Values estimated by a neural network for known or invented materials (not first-principles results)

When InNi2Zr2 in P4/mbm is calculated with ML-r2SCAN meta-GGA, the interband ε2 (3 eV) is 17.